Estimates from a network trained on simulations for real and hypothetical materials

ML-PBEsol+U gives FrO8P2Sb (space group P-3) a low-frequency dielectric constant of 7.0.

ML-r2SCAN gives the (0001) face of SSb3Sc5 (space group P63/mcm) a workfunction of 2.97 eV.

ML-r2SCAN with HSE06 band edges gives diamond(110) with a TiSi2 overlayer (remark: this method failed a lab check) an electron barrier height of 4.25 eV.

an ML model of a learned potential predicts that Sb0.32Te0.32Se0.21Si0.15 glass has a density of 4.88 g/cc.

ML-r2SCAN+U gives O5PZnZr (space group C2/c) a me* of 1.82 m_0.

ML-r2SCAN+rVV10 with HSE06 band edges gives the PdTe2–MoS2 monolayer interface (remark: this method failed a lab check) an electron barrier height of 0.65 eV.

ML-r2SCAN predicts that BaPr3 (space group Pmmn) has a formation energy from the elements of 0.06 eV atom⁻¹.

ML-r2SCAN predicts that a film of OsNb on amorphous SiO2 (remark: a learned potential made the glass) has a rigid work of separation of 1.95 J/m^2.

ML-PBEsol + spin-orbit coupling gives Ca2Pt12Si7 (space group P-3) a resistivity ρ at 300 K of 84 uOhm cm.

ML-r2SCAN with HSE06 band edges gives substitutional vanadium on the yttrium site in Ba2C2F3O6Y (space group Pbcn) (remark: further charges may be stable) a (1+/0) defect level above the top of the valence band of 2.29 eV.

ML-r2SCAN predicts that Na5Au3I2Cl12 (space group Cm) has a hole eff. mass of 3.7 m_0.

ML-r2SCAN+rVV10 predicts that Sn2NiS6 (space group C2/m) has a bulk elastic modulus of 37.0 GPa.